Neural-network predictions for known or invented materials (not first-principles results).

MgCl₂ (magnesium chloride) (Pbcn), Vac_Cl×, chlorine-rich environment
functional: ML-r²SCAN
formation energy E_f: 4.98 eV

Rb2CaUTe4 (P2/m), neutral Ca vacancy, Ca-rich
functional: ML-r²SCAN
formation energy E_f: 5.23 eV

Li₃Pd₂Be₁₃ (P-6m2), Vac_Be×, beryllium-rich environment
functional: ML-r²SCAN
formation energy E_f: 1.15 eV

HgGeSe₃ (C222₁), Vac_Hg×, mercury-rich environment
functional: ML-r²SCAN
formation energy E_f: 1.88 eV

Ba₄Ag₄Sn₂Te₉ (Pbam), Vac_Te×, tellurium-rich environment
functional: ML-r2SCAN+rVV10
formation energy E_f: 1.32 eV

CuGaSiTe₄ (I-4), Vac_Cu×, copper-rich environment
functional: ML-r2SCAN+rVV10
formation energy E_f: 0.45 eV

KBaBiWO6 (R3), neutral Ba vacancy, Ba-rich
functional: ML-r²SCAN
formation energy E_f: 8.07 eV

Li₄Be₃V₃O₁₂At (P-43n), Va_O×, oxygen-rich environment
functional: ML-r2SCANh
formation energy E_f: 5.73 eV

Ba₂Si₃O₈ (dibarium trisilicate) (C2/m), Vac_Si×, silicon-rich environment
functional: ML-r²SCAN
formation energy E_f: 11.61 eV

Hf₃SiC₂ (P6₃/mmc), Vac_Si×, silicon-rich environment
functional: ML-r²SCAN
formation energy E_f: 1.93 eV

InGaSe₂S (Cmc2₁), Vac_S×, sulfur-rich environment
functional: ML-r²SCAN
formation energy E_f: 2.59 eV

Zr₉Mn₃Rh₂₈ (I4/mmm), Vac_Zr×, zirconium-rich environment
functional: ML-r²SCAN
formation energy E_f: 4.86 eV

Cs6Dy21S34Cl (C2/m), neutral Cl vacancy, Cl-rich
functional: ML-r2SCAN+rVV10
formation energy E_f: 4.53 eV

ordered SrAu₂Ga₁.₅Al₀.₅ (P-4m2), Vac_Sr×, strontium-rich environment
functional: ML-r²SCAN
formation energy E_f: 3.43 eV

Ta3W2Fe (P4/mmm), neutral Ta vacancy, Ta-rich
functional: ML-r²SCAN
formation energy E_f: 3.55 eV

Ag₂ZnSc₂S₅ (C222₁), Vac_S×, sulfur-rich environment
functional: ML-r2SCAN+rVV10
formation energy E_f: 2.28 eV

CsSc(SeO₃)₂ (P6₃mc), Vac_Sc×, scandium-rich environment
functional: ML-r²SCAN
formation energy E_f: 13.92 eV

Ta2Co4P5 (C2/c), neutral P vacancy, P-rich
functional: ML-r²SCAN
formation energy E_f: 2.52 eV

PdCu₂ (P6₃/mmc), Vac_Pd×, palladium-rich environment
functional: ML-r²SCAN
formation energy E_f: 1.47 eV

BiZnO2Cl (P4mm), neutral O vacancy, O-rich
functional: ML-r²SCAN
formation energy E_f: 3.98 eV

Li₂NbO₃ (C2/m), Vac_O×, oxygen-rich environment
functional: ML-r²SCAN
formation energy E_f: 5.89 eV

Bi₂TiO₅ (Cmc2₁), Vac_O×, oxygen-rich environment
functional: ML-r2SCANh
formation energy E_f: 3.90 eV

Zn3Cd12Te15S (P-4), neutral Te vacancy, Te-rich
functional: ML-r²SCAN
formation energy E_f: 2.11 eV

Y2Zn6In (P-3m1), neutral Y vacancy, Y-rich
functional: ML-r²SCAN
formation energy E_f: 2.96 eV